- Ca3LaGe2W2O12 (space group P1, no. 1): ML-r2SCAN+U and HSE06 ε(0) 23